Machine-learning estimates, not calculations

- LiNbO2(0001) on LaCuO2(11-20): estimated r2SCAN+rVV10 work of separation 1.27 J/m2
- I4/mmm Hf3Te2(001) on P63mc InN(10-10): estimated r2SCAN+rVV10 (remark: this method failed a lab check: work of separation) work of separation 0.59 J/m2
- TiRe(100) on KPrTe2(10-14): estimated r2SCAN+rVV10 (remark: this method failed a lab check: work of separation) work of separation 1.79 J/m2
- Au(001)/Ta-terminated Ta2AlC(0001) interface: estimated r2SCAN+rVV10 (remark: this method has passed no lab check, and failed one on pairs that react) work of separation 4.15 J/m2
- Nb21S8(100) on BaPdS2(010): estimated r2SCAN+rVV10 (remark: this method failed a lab check: work of separation) work of separation 1.92 J/m2
- CoGe2(201) on Y3Ge4(001): estimated r2SCAN+rVV10 work of separation 2.21 J/m2
- Al(111)/RuO2(110) interface: estimated r2SCAN+rVV10 (remark: this method has passed no lab check, and failed one on pairs that react) work of separation 3.48 J/m2
- tetragonal MoO2(100) on Pb(110): estimated r2SCAN+rVV10 work of separation 0.69 J/m2
- Pnnm Zr2Se(100) on P21/m Zn3Mo2O9(001): estimated r2SCAN+rVV10 (remark: this method failed a lab check: work of separation) work of separation 1.47 J/m2
- ThP(100) on SrTiO3(100): estimated r2SCAN+rVV10 (remark: this method failed a lab check: work of separation) work of separation 1.32 J/m2
- TmTl(110) on LuRh2(111): estimated r2SCAN+rVV10 work of separation 3.32 J/m2
- Fddd TiGe2(111) on R-3m RbTmS2(10-11): estimated r2SCAN+rVV10 (remark: this method failed a lab check: work of separation) work of separation 0.56 J/m2
- HfRu(111) on HfN(100): estimated r2SCAN+rVV10 work of separation 3.36 J/m2
- Ta2C(0001) on ZrRu(100): estimated r2SCAN+rVV10 work of separation 5.48 J/m2
- Nb3Ge(111) on Tm(0001): estimated r2SCAN+rVV10 work of separation 3.24 J/m2
- YCo5(10-10) on Re(0001): estimated r2SCAN+rVV10 work of separation 4.38 J/m2